Q: What does ML-r2SCAN with HSE06 band edges give for Co on Al's site in Be2AlPN4 in P-4m2 (in the growth that favours it most) (remark: further charges may be stable)?
A: The formation energy with Fermi level at valence band top (charge +2) is 0.85 eV.

Task: estimate the ML-r2SCAN with HSE06 band edges result for a Te-site vacancy in Mg$_{10}$ZnTe$_9$Se$_2$ in No. 5 (in the growth regime where the defect forms most readily) (remark: further charges may be stable).
Answer: formation energy with Fermi level at valence band top (charge +2) -0.54 eV

Task: estimate the ML-r2SCAN+rVV10 with HSE06 band edges result for B incorporated on the O sublattice in tin oxide (Sn$_2$O$_3$) in No. 62 (in the growth regime where the defect forms most readily) (remark: further charges may be stable).
Answer: formation energy with Fermi level at valence band top (charge +2) 2.85 eV

Task: estimate the ML-r2SCAN with HSE06 band edges result for a Te-site vacancy in magnesium beryllium telluride (MgBe$_3$Te$_4$) in No. 215 (in the growth regime where the defect forms most readily) (remark: further charges may be stable).
Answer: formation energy with Fermi level at valence band top (charge +2) 0.64 eV

Q: What does ML-r2SCAN+rVV10 with HSE06 band edges give for a Se-site vacancy in Cd$_3$Te$_2$Se in No. 9 (in the growth regime where the defect forms most readily) (remark: further charges may be stable)?
A: The formation energy with Fermi level at valence band top (charge +2) is 0.15 eV.

Q: What does ML-r2SCAN with HSE06 band edges give for a Sb-on-Al antisite in ordered In$_{0.2}$Al$_{0.8}$Sb in No. 82 (in the growth regime where the defect forms most readily) (remark: further charges may be stable)?
A: The formation energy with Fermi level at valence band top (charge +2) is 0.20 eV.

Task: estimate the ML-r2SCAN+rVV10 with HSE06 band edges result for Fe incorporated on the Te sublattice in Bi$_2$O$_2$(TeO$_3$) in No. 39 (in the growth regime where the defect forms most readily) (remark: further charges may be stable).
Answer: formation energy with Fermi level at valence band top (charge +2) 0.42 eV

Task: estimate the ML-r2SCAN with HSE06 band edges result for a Tb-site vacancy in Tb$_3$ONSe$_2$ in No. 12 (in the growth regime where the defect forms most readily) (remark: further charges may be stable).
Answer: formation energy with Fermi level at valence band top (charge +2) 3.38 eV

Task: estimate the ML-r2SCAN with HSE06 band edges result for Eu incorporated on the Ga sublattice in ordered Ga$_{0.25}$Al$_{0.75}$As in No. 215 (in the growth regime where the defect forms most readily) (remark: further charges may be stable).
Answer: formation energy with Fermi level at valence band top (charge +2) 3.02 eV

Task: estimate the ML-r2SCAN with HSE06 band edges result for a missing germanium atom (V_Ge) in Cu2ZnGeS4 in I-42m (in the growth limit that most favours this defect) (remark: further charges may be stable).
Answer: formation energy with Fermi level at valence band top (charge +2) 3.29 eV

Task: estimate the ML-r2SCAN+rVV10 with HSE06 band edges result for S vacancy in SnP2S6 in R3 (in the growth that favours it most) (remark: further charges may be stable).
Answer: formation energy with Fermi level at valence band top (charge +2) -0.08 eV

Task: estimate the ML-r2SCAN with HSE06 band edges result for La incorporated on the In sublattice in indium aluminum oxide (InAlO$_3$) in No. 194 (in the growth regime where the defect forms most readily) (remark: further charges may be stable).
Answer: formation energy with Fermi level at valence band top (charge +2) 1.70 eV

Task: estimate the ML-r2SCAN with HSE06 band edges result for Pd on Hf's site in CaHfS3 in Pnma (in the growth that favours it most) (remark: further charges may be stable).
Answer: formation energy with Fermi level at valence band top (charge +2) 0.95 eV

Task: estimate the ML-r2SCAN+rVV10 with HSE06 band edges result for a Te-on-Mg antisite in cadmium magnesium telluride (Cd$_2$MgTe$_3$) in No. 9 (in the growth regime where the defect forms most readily) (remark: further charges may be stable).
Answer: formation energy with Fermi level at valence band top (charge +2) 0.67 eV

Q: What does ML-r2SCAN with HSE06 band edges give for N on O's site in Cd4V2O9 in P21 (in the growth that favours it most) (remark: further charges may be stable)?
A: The formation energy with Fermi level at valence band top (charge +2) is 0.94 eV.

Task: estimate the ML-r2SCAN with HSE06 band edges result for Tb incorporated on the K sublattice in potassium zirconium selenide (K$_2$ZrSe$_3$) in No. 36 (in the growth regime where the defect forms most readily) (remark: further charges may be stable).
Answer: formation energy with Fermi level at valence band top (charge +2) -2.22 eV